Surrogate-model predictions for possibly hypothetical materials (not calculations)

Mo(110)–LaScO3(010) (orthorhombic perovskite type) interface
functional: ML-r²SCAN+rVV10 with HSE06 band edges
E_c − E_F at the interface: 2.3 eV

RhGa on ZnO(10-10)
functional: ML-r²SCAN with HSE06 band edges
remark: this method failed a lab check
E_c − E_F at the interface: 0.0 eV